Fm-3m Ir(100) on a 4H SiC(11-20) substrate by ML-r2SCAN+rVV10 with HSE06 band edges (remark: this method failed a lab check) -> hole Schottky barrier 1.40 eV
Ga3BC3 (P63cm) by ML-r²SCAN -> vibrational free energy at 600 K -12 meV per atom